Surrogate-model predictions

According to ML-estimated r2SCAN+rVV10, ZrRh3(111) deposited on Ag(100) has a work of separation of 2.93 J/m2.